# Predictions of a model fitted to DFT for possibly hypothetical materials (not calculations)

ML-r2SCAN+rVV10 with HSE06 band edges run on fcc Au (100)/rhombohedral ZnPtF6 (01-12) contact (remark: this method failed a lab check) finished: ΦBn = 0.5 eV
ML-r2SCAN+rVV10 with HSE06 band edges run on Fd-3m LaPt2(111) on Pbca ZnSb(100) (remark: this method failed a lab check) finished: ΦBn = 0.5 eV
ML-r2SCAN+rVV10 with HSE06 band edges run on orthorhombic PdSi (111)/cubic BP (110) contact (remark: this method failed a lab check) finished: ΦBn = 1.4 eV
ML-r2SCAN+rVV10 with HSE06 band edges run on tetragonal MoSi2 (110)/cubic HfO2 (111) contact (remark: this method failed a lab check) finished: ΦBn = 1.7 eV
ML-r2SCAN+rVV10 with HSE06 band edges run on Pm-3m ScRh3(100) on I-42d CdSiAs2(110) (remark: this method failed a lab check) finished: ΦBn = 0.6 eV
ML-r2SCAN+rVV10 with HSE06 band edges run on NiAs-type RhTe (10-11)/cubic Si (111) contact (remark: this method failed a lab check) finished: ΦBn = 0.6 eV
ML-r2SCAN+rVV10 with HSE06 band edges run on cubic NbC (100)/orthorhombic GdAlO3 (100) contact, coincidence cell 2 (remark: this method failed a lab check; 4f levels left out) finished: ΦBn = 2.6 eV
ML-r2SCAN+rVV10 with HSE06 band edges run on cubic LaNi2 (100)/hexagonal MoS2 (0001) contact (remark: this method failed a lab check) finished: ΦBn = 0.5 eV
ML-r2SCAN+rVV10 with HSE06 band edges run on rhombohedral Sb (0001)/rhombohedral InGaZnO4 (11-20) contact (remark: this method failed a lab check) finished: ΦBn = 0.6 eV
ML-r2SCAN+rVV10 with HSE06 band edges run on fcc Au (100)/cubic MgTe2 (100) contact (remark: this method failed a lab check) finished: ΦBn = 1.0 eV
ML-r2SCAN+rVV10 with HSE06 band edges run on rock-salt PaN (100)/stannite Cu2CdSnTe4 (101) contact (remark: this method failed a lab check) finished: ΦBn = 0.2 eV
ML-r2SCAN+rVV10 with HSE06 band edges run on hexagonal Cd (0001)/trigonal MgBr2 (0001) contact (remark: this method failed a lab check) finished: ΦBn = 1.3 eV
ML-r2SCAN+rVV10 with HSE06 band edges run on hexagonal Ru (10-10)/rhombohedral Sb2Te2Se (0001) contact (remark: this method failed a lab check) finished: ΦBn = -0.2 eV
ML-r2SCAN+rVV10 with HSE06 band edges run on orthorhombic Ir2Si (001)/monoclinic TiS3 (001) contact (remark: this method failed a lab check) finished: ΦBn = 0.2 eV
ML-r2SCAN+rVV10 with HSE06 band edges run on fcc Cu (111)/monoclinic Ga4GeO8 (20-1) contact (remark: this method failed a lab check) finished: ΦBn = -0.1 eV
ML-r2SCAN+rVV10 with HSE06 band edges run on face-centered cubic Ag (111)/hexagonal ScCl3 (10-11) contact (remark: this method failed a lab check) finished: ΦBn = 0.8 eV
ML-r2SCAN+rVV10 with HSE06 band edges run on L12 ThRh3 (110)/tetragonal HgCdTe2 (100) [zincblende (110)] contact (remark: this method failed a lab check) finished: ΦBn = -0.3 eV
ML-r2SCAN+rVV10 with HSE06 band edges run on orthorhombic HfSi (210)/cubic BaSnO3 (100) contact (remark: this method failed a lab check) finished: ΦBn = -0.6 eV
ML-r2SCAN+rVV10 with HSE06 band edges run on Cmcm TiSi2(010) on P63/m Ca5P3O12F(0001) (remark: this method failed a lab check) finished: ΦBn = 2.6 eV
ML-r2SCAN+rVV10 with HSE06 band edges run on cubic ZrC (100)/orthorhombic Ba3P4 (100) contact (remark: this method failed a lab check) finished: ΦBn = 0.5 eV
ML-r2SCAN+rVV10 with HSE06 band edges run on P213 PtAl(100) on P-3m1 Ge2Sb2Te5(0001) (remark: this method failed a lab check) finished: ΦBn = 0.0 eV
ML-r2SCAN+rVV10 with HSE06 band edges run on hexagonal Ru (10-10)/tetragonal InPS4 (100) contact (remark: this method failed a lab check) finished: ΦBn = 1.9 eV
ML-r2SCAN+rVV10 with HSE06 band edges run on tetragonal MoSi2 (001)/chalcopyrite AgGaTe2 (110) contact (remark: this method failed a lab check) finished: ΦBn = 0.4 eV
ML-r2SCAN+rVV10 with HSE06 band edges run on cubic RuAl (100)/γ-Bi2MoO6 (100) contact (remark: this method failed a lab check) finished: ΦBn = 0.4 eV